Machine-learning estimates, not calculations

With ML-estimated r²SCAN+rVV10, we obtain for hexagonal WC(101̄0) deposited on tetragonal Gd₂BiO₂(103) a work of separation of 1.87 J/m².